Properties predicted by machine learning for possibly hypothetical materials (not simulated directly).

ML-DFT (r2SCAN) run on SrFe2TiO6(10-14) (space group R3) finished: surface energy σ = 1.0 J/m^2
ML-r2SCAN+rVV10 run on MoNbTe3 (space group C2/m) finished: predicted energy band gap = 0.0 eV
ML-DFT (r2SCAN) run on LuAlCO (space group R-3m) finished: static εr = 22
ML-RPBE run on SrYCo4(110) (space group F-43m) finished: adsorption energy of CO calculated with the RPBE functional = -2.2 eV
ML-DFT (r2SCAN) run on Hf4C2N3 (space group P-3m1) finished: bulk modulus = 242 GPa
ML-DFT (r2SCAN) run on Al2GeO2 (space group I4/mmm) finished: ΔEf = -2.1 eV/atom
ML-DFT (r2SCAN) run on Zr2Ni2InBi (space group I-42d) finished: modulus of rigidity = 71 GPa
ML-r2SCAN+rVV10 with HSE06 band edges run on orthorhombic W2C(101) contact on orthorhombic Bi2S3(100) (remark: this method failed a lab check) finished: Schottky barrier Φn = 0.1 eV
ML-r2SCAN with HSE06's shift run on Sb38As17Te28S17 glass (remark: a learned potential made the glass; this method failed a lab check) finished: predicted band gap energy by the Tauc method = 0.7 eV
ML-HSE06 on a learned potential's paths run on KTh2V3O12 (space group C2/c), Th migration by the vacancy mechanism, charge: 2, path: the easiest finished: migration energy = 2.5 eV
ML-DFT (r2SCAN) run on Ti3Zn4WO12 (space group P1) finished: modulus of rigidity = 75 GPa
ML-DFT (r2SCAN) run on ordered KTa0.75Nb0.25O3 (space group Amm2) finished: bulk modulus = 166 GPa